Estimates, from a fitted model

Columns: ML-estimated band-gap energy [electron volts]; ML-estimated Debye θ [K]
Ba4In5CuSe12 | 1.70 200
Zn0.95Mn0.05Te | 2.30 220
NaRh3Se5 | 0.72 210
tetragonal Gd2ZnO4 (I4/mmm) | 4.49 380
Cu2NiTe4P | 0.63 200
NaNd(PO3)2 | 6.02 400
CaIr0.31Pt0.69O3 | 0.71 370
KNd0.9Dy0.1Se2 (R-3m) | 2.89 230
Na3LaTa2S8 | 2.20 230
Eu3Ge2S7 | 2.05 250
La2Yb2In2O9 | 3.80 400
Tl3AsSe4 | 1.28 110
Zn2SiSe4 | 2.96 260
OsAsO | 1.51 450
InO | 1.75 270
ScCoCu3WS8 | 0.88 280